These calculated values have been blurred a little, so none is exact

* Hf0.5Zr0.5O2 in hafnia's polar orthorhombic form, with Hf and Zr in alternate (001) planes, nearest-neighbour configuration of O at an interstitial site and an interstitial O atom: approximate HSE06 (remark: the host may rearrange around O_i–O_i(+4); O_i–O_i(+4) may not be converged; the host may rearrange around O_i(+2)) binding energy for O_i(+2) + O_i(+2) → O_i–O_i(+4) 0.03 eV
* MgO in Fm-3m, N_O-N_O pair: approximate HSE06 complex binding energy for total charge -1 0.31 eV
* 4H-SiC, nearest-neighbor pair of an extra, interstitial O atom and P replacing a Si atom: approximate HSE06 binding energy associated with P_Si(+1) + O_i(0) → P_Si–O_i(+1) 0.26 eV
* θ-Al2O3 in C2/m, nearest-neighbor pair of a vacant oxygen site and fluorine at an oxygen site: approximate HSE06 0/-1 level, VBM-referenced 6.31 eV
* InGaAs2, Fe atom at an interstitial site with charge +2, ordered zinc-blende, unpaired electrons: 4: approximate r2SCAN (remark: The search reached its limit of time before it had tried every likely hop, so a lower path is likelier than usual) migration barrier (within the (0 0 1) plane) 0.58 eV
* monoclinic ZrO2, H at an interstitial site paired with substitutional Y on the Zr site at nearest-neighbour distance: approximate HSE06 energy released by the reaction Y_Zr(0) + H_i(+1) → Y_Zr–H_i(+1) -0.02 eV
* cubic Y2O3 in Ia-3, complex of a Hf atom occupying an Y site and the O vacancy: approximate HSE06 energy of the +1/0 transition above the valence band top 5.16 eV
* α-quartz SiO2, F_O-F_O pair: approximate HSE06 energy of the 0/-2 transition above the valence band top 7.26 eV
* hexagonal La2O3 in P-3m1, Y-on-La substitution immediately neighbouring the O vacancy: approximate HSE06 defect-pair binding energy for Y_La(0) + v_O(0) → Y_La–v_O(0) -0.61 eV
* beta-Si3N4 in P63/m, H interstitial directly beside Al occupying one Si site: approximate HSE06 binding energy for all-neutral constituents 4.19 eV
* wurtzite AlN in P63mc, Ca_Al-Si_Al pair: approximate HSE06 binding energy at E_F = mid-gap 0.61 eV
* BAs, interstitially diffusing Mn [+1], zinc-blende, unpaired electrons: 4: approximate HSE06 migration barrier (in all three dimensions) 0.99 eV
* anatase TiO2, nearest-neighbor pair of yttrium substituting for titanium and yttrium in place of one titanium atom: approximate HSE06 (remark: the host may rearrange around Y_Ti–Y_Ti(+1)) +1/0 level relative to the VBM 0.65 eV
* wurtzite GaN in P63mc, Al substituting for Ga paired with a vacancy on the N sublattice at nearest-neighbour distance: approximate HSE06 E_B (neutral) -0.45 eV
* hexagonal BN, Be on the B site paired with a N_B substitution: approximate HSE06 binding energy (attraction positive) for Be_B(0) + N_B(+1) → Be_B–N_B(+1) 2.14 eV
* diamond cubic Si in Fd-3m, As at a Si site paired with Se replacing a Si atom: approximate HSE06 fixed-charge binding energy (q = +1) 0.99 eV
* HfO2 in P21/c, mobile interstitial K in charge state +1, monoclinic: approximate HSE06 hopping barrier for long-range diffusion (along [0 1 0]) 2.03 eV
* zinc-blende InP, interstitially diffusing Be in charge state +2: approximate HSE06 migration barrier (in all three dimensions) 1 eV
* bulk 2H-WS2, diffusing Cr interstitials in charge state +1, unpaired electrons: 5: approximate HSE06 energy barrier for diffusion (excluding formation) (within the (0 0 1) plane) 0.36 eV
* zinc-blende ZnTe, empty Zn lattice site and the H_i defect side by side: approximate HSE06 transition level above valence band (0/-1) 0.42 eV
* CaF2 in Fm-3m, La_Ca substitution next to a Na_Ca substitution: approximate HSE06 0/-1 level, VBM-referenced 9.16 eV
* zinc-blende GaAs, single Ga vacancy and one O atom in place of a host As atom on neighbouring sites: approximate HSE06 transition level above valence band (0/-1) 0.1 eV
* 2H-MoS2 in P63/mmc, P at a site normally held by S as a nearest neighbour of the S monovacancy: approximate HSE06 (remark: P_S–v_S(-2) has its parts in two layers; P_S–v_S(-3) has its parts in two layers) -2/-3 transition level relative to the CBM (downward) -0.12 eV
* AlAs, F atom at an interstitial site, q = -1, zinc-blende: approximate r2SCAN kinetic barrier to long-range diffusion (in all three dimensions) 1.72 eV
* bixbyite In2O3, Hf_In-O_i pair: approximate HSE06 binding energy (positive if they attract) (Hf_In(+1) + O_i(+1) → Hf_In–O_i(+2)) 0.11 eV